Estimated by a model fitted to DFT

ML-estimated r²SCAN+rVV10 predicts that Fm-3m CaSe(100) on Ima2 Sr2In2O5(100) has a work of separation of 1.07 J/m².